formula	space group	system	functional	remark	result
dysprosium beryllium selenide (Dy$_2$Be$_3$Se$_6$)	#135	-	ML-r2SCAN and PBEsol+U	-	static dielectric constant ε$_0$ 14
Li2Si	Cmcm	(010) surface	ML-DFT-r2SCAN	-	surface energy γ 0.6 J m-2
TiN(001) on GaN(11−20) (wurtzite structure)	-	-	ML-r2SCAN+rVV10 with HSE06 band edges	-	Schottky barrier height for electrons 0.8 eV
Cr$_5$B$_3$(001) (I4/mcm)/MgO(100) (Fm-3m) junction	-	-	ML-r2SCAN+rVV10	this method failed a lab check	work of separation 1.5 J m-2
LuSi on AlN(10-10)	-	-	ML-r2SCAN with HSE06 band edges	this method failed a lab check	Schottky barrier height for electrons 2.5 eV
lanthanum platinum silicide (La$_2$Pt$_8$Si)	#38	-	ML-DFT-r2SCAN	-	incompressibility 173 GPa
Bi$_7$GaLa$_{21}$Na$_3$O$_{44}$	#111	-	ML-DFT-r2SCAN	-	incompressibility 95 GPa
TaMoN/3C-SiC(110) Schottky junction	-	-	ML-r2SCAN with HSE06 band edges	this method failed a lab check	Schottky barrier height for electrons 0.5 eV
Si/amorphous Y$_2$S$_3$ interface	-	-	ML-r2SCAN with hybrid band edges	a learned potential made the glass; this method failed a lab check	CBO (Y$_2$S$_3$ minus Si) 1.1 eV
amorphous SiO$_2$/HfO$_2$ stack with an oxide layer whose cations are 75% dysprosium and 25% lithium	-	-	ML-DFT-r2SCAN	a learned potential made the glass; this method failed a lab check; the HfO2 is largely crystalline	shift in threshold voltage -0.57 V
cadmium orthogermanate	#162	-	ML-DFT-HSE06	-	estimated bandgap energy 2.4 eV
ScLaO$_2$Te	#63	-	ML-DFT-r2SCAN	-	E$_{form}$ -3.2 eV atom⁻¹